Crystal  Symmetry  Case  Functional  Remark  (+1/0) donor level above the valence band [eV]
ordered Na0.5Li0.5Ta1.5Nb1.5O8  P2_1/m, No. 11  Ta self-interstitial  ML-hybrid DFT (HSE06)  further charges may be stable  3.97
K2CaTiO4  Pmn2_1, No. 31  O vacancy defect  ML-r2SCAN with HSE06 band edges  further charges may be stable  3.49